ML-r2SCAN+rVV10 predicts that amorphous Ge28Sn20Sb8Te44 (remark: a learned potential made the glass) has an E_form of 0.00 eV atom⁻¹.